All results below come from a machine-learned surrogate that estimates what the named method would give; none is a calculation or measurement. Some random noise has been added.

The segregation energy (energy change on moving the dopant from inside the semiconductor to its most stable interface site) that ML-predicted r2SCAN assigns to Te substituting for Ge located at the Ge(111)/Mo3Ge (A15) boundary (remark: an idealized interface) is -2.69 eV.
The bulk-to-interface transfer energy (dopant energy at the best interface site minus that in the semiconductor) obtained with ML-predicted r2SCAN for N substituting for Si at the plane of contact between Pt5Ga3 and Si(001) (remark: an idealized interface) is about -2.6 eV.
ML-predicted r2SCAN | the H interstitial at the junction of Gd3Si5 (AlB2 type with ordered vacancies) and Ge(111) (remark: an idealized interface) | segregation energy (best interface site versus semiconductor bulk, negative values favour pile-up) | about -1.78 eV
In this work, the interface segregation energy for an interface between amorphous TiZrO4 and Ge(001) containing one Si atom in place of a host Ge atom (remark: an idealized interface; a learned potential made the glass) at the ML-predicted r2SCAN level is -1.53 eV.
The ML-predicted r2SCAN functional places the interfacial segregation energy for the V3Ge/Ge(110) heterointerface hosting B occupying one Ge site (remark: an idealized interface) at about -0.8 eV.
The ML-predicted r2SCAN functional places the interface segregation energy (referenced to the dopant inside the semiconductor, negative if the best interface site attracts it) for one W atom in an interstitial position at an interface site in the PdTe/Si(111) stack (remark: an idealized interface) at about -1.93 eV.
The ML-predicted r2SCAN prediction for the segregation energy (best interface site versus semiconductor bulk, negative values favour pile-up) of NbS on Si(001) with the Cu_i defect at the interface (remark: an idealized interface) is about -1.3 eV.
For the MoSi2/Ge(001) interface with the Mn interstitial (remark: an idealized interface), the best-site segregation energy expected from ML-predicted r2SCAN is -3.7 eV.
In this work, the dopant segregation energy (positive if the dopant prefers the semiconductor interior to every interface site) for Hf at an interstitial site at the buried interface of NiGe-covered Si(111) (remark: an idealized interface) at the ML-predicted r2SCAN level is about -1.6 eV.
Method: ML-predicted r2SCAN; property: interface segregation energy (referenced to the dopant inside the semiconductor, negative if the best interface site attracts it); structure: Al on the Si sublattice at the buried interface of YSb-covered SiGe(110) (remark: an idealized interface); value: about -0.5 eV.
The dopant segregation energy (positive if the dopant prefers the semiconductor interior to every interface site) obtained with ML-predicted r2SCAN for interstitial Co placed at the CoSi2-on-Si(110) interface (remark: an idealized interface) is -1.9 eV.
Property: interface segregation energy; system: interstitial H at the interface that Si(001) forms with amorphous Lu0.8Ti0.2O1.6 (remark: an idealized interface; a learned potential made the glass); ML-predicted r2SCAN value: -1.0 eV.
The ML-predicted r2SCAN value of the segregation energy per atom (most stable interface position minus a position inside the semiconductor) for an interstitial Ni atom at the interface of TaCr2 on Si(111) (remark: an idealized interface) is -1.9 eV.
Next is one Hf atom in an interstitial position at the interface of Ti5Sn3 on Si(001) (remark: an idealized interface), where ML-predicted r2SCAN puts the segregation energy (best interface site versus semiconductor bulk, negative values favour pile-up) at -3.4 eV.
For a single N atom replacing Si at the interface between YCu5 (relaxed from COD 2106139) and Si(110) (remark: an idealized interface), the segregation energy (energy change on moving the dopant from inside the semiconductor to its most stable interface site) expected from ML-predicted r2SCAN is -3.40 eV.
The ML-predicted r2SCAN result for the interfacial segregation energy (energy at the preferred interface site, taking the semiconductor interior as zero) of substitutional B where Nb3Au2 meets SiGe(110) (remark: an idealized interface) is -1.29 eV.
At the ML-predicted r2SCAN level, the segregation energy (final minus initial energy as the dopant leaves the semiconductor interior for the best interface site) for an extra Au atom between lattice sites at the interface of Ge(110) with an overlayer of YSi (remark: an idealized interface) is -2.29 eV.
